Zn2TeS (P3m1), at T = 300 K by ML-r2SCAN+rVV10 → κ_L (isotopically pure) 10.6 W/(m·K)
Fr4SrCdO4 (P1), at T = 300 K by ML-r²SCAN → κ_L (isotopically pure) 0.58 W/(m·K)
BiNbO5 (P2), at T = 300 K by ML-r²SCAN → κ_L (isotopically pure) 5.3 W/(m·K)
vanadium(III) chloride (VCl3) (P-1), at T = 300 K by ML-r2SCAN+U+rVV10 → κ_L (isotopically pure) 4.2 W/(m·K)
SrGe2F6 (C2/c), at T = 300 K by ML-r²SCAN → κ_L (isotopically pure) 0.93 W/(m·K)
defect chalcopyrite HgAl2Te4, at T = 300 K by ML-r2SCAN+rVV10 → κ_L (isotopically pure) 1.92 W/(m·K)
K4SrSi3O9 (Ama2), at T = 300 K by ML-r²SCAN → κ_L (isotopically pure) 1.01 W/(m·K)
RbPdAlF6 (Pnma), at T = 300 K by ML-r²SCAN → κ_L (isotopically pure) 1.06 W/(m·K)
Rb3TlCr2O8 (P-3m1), at T = 300 K by ML-r²SCAN → κ_L (isotopically pure) 0.58 W/(m·K)
Zn3Cd3Ge4Se9S5 (Aea2), at T = 300 K by ML-r2SCAN+rVV10 → κ_L (isotopically pure) 2.32 W/(m·K)
Tm2GeTe4 (P2_1/c), at T = 300 K by ML-r2SCAN+rVV10 → κ_L (isotopically pure) 0.83 W/(m·K)
lanthanum sulfide chloride (LaSCl) (P4/nmm), at T = 300 K by ML-r2SCAN+rVV10 → κ_L (isotopically pure) 4.1 W/(m·K)
KYb3F10 (Fm-3m), at T = 300 K by ML-r²SCAN → κ_L (isotopically pure) 2.68 W/(m·K)
Sr2ScUS6 (P21/c) by ML-r2SCAN+D4 → isotope-pure κ_ph at T = 300 K, averaged over directions (BTE, r2SCAN) 2.22 W/(m·K)
copper selenite (CuSeO3) (P2_1/c), at T = 300 K by ML-r2SCAN+rVV10 → κ_L (isotopically pure) 4.7 W/(m·K)
Mn3Ti2O7 (Cmc2_1), at T = 300 K by ML-r2SCAN+U → κ_L (isotopically pure) 3.6 W/(m·K)
AlGaGeO5 (Pnnm), temperature: 300 by ML-r²SCAN → isotope-pure κ_ph at T = 300 K, averaged over directions (BTE, r2SCAN) 8.5 W/(m·K)
CsK2Sn3F9 (R3m), at T = 300 K by ML-r²SCAN → κ_L (isotopically pure) 0.53 W/(m·K)
TlHg3Cd3SnSb3Se12 (P1) by ML-r2SCAN+rVV10 → isotope-pure κ_ph at T = 300 K, averaged over directions (BTE, r2SCAN) 0.285 W/(m·K)
TlLaS2 (R-3m) by ML-r²SCAN → isotope-pure κ_ph at T = 300 K, averaged over directions (BTE, r2SCAN) 1.44 W/(m·K)
BaCaZnF6 (Imma), at 300 K by ML-r²SCAN → κ_L (isotopically pure) 1.21 W/(m·K)
ZnAlPS (P1) by ML-r2SCAN+rVV10 → isotope-pure κ_ph at T = 300 K, averaged over directions (BTE, r2SCAN) 18.3 W/(m·K)
BaGaIO6 (P312), at 300 K by ML-r2SCAN+U → κ_L (isotopically pure) 5.7 W/(m·K)
AgSrVO4 (Pnma) by ML-r²SCAN → isotope-pure κ_ph at T = 300 K, averaged over directions (BTE, r2SCAN) 1.12 W/(m·K)
Na2MgGeSe4 (I-4), at 300 K by ML-r²SCAN → κ_L (isotopically pure) 0.80 W/(m·K)
Al2TeO5 (I4_1/amd), at T = 300 K by ML-r2SCAN+U → κ_L (isotopically pure) 8.8 W/(m·K)
Sr14Nb4In3Ru3O36 (Fm-3m), at T = 300 K by ML-r²SCAN → κ_L (isotopically pure) 2.65 W/(m·K)
Cs3MnFe2B9S19 (I-4m2), at T = 300 K by ML-r2SCAN+rVV10 → κ_L (isotopically pure) 1.89 W/(m·K)
rubidium cadmium fluoride (RbCdF3) (Pm-3m), at T = 300 K by ML-r2SCAN+U → κ_L (isotopically pure) 1.56 W/(m·K)
Sc21Co3O40 (C2/c), at T = 300 K by ML-r²SCAN → κ_L (isotopically pure) 5.3 W/(m·K)
NaCoBiF6 (P-31c), at T = 300 K by ML-r²SCAN → κ_L (isotopically pure) 1.54 W/(m·K)
Rb2PbP4O12 (I-4), at 300 K by ML-r²SCAN → κ_L (isotopically pure) 0.72 W/(m·K)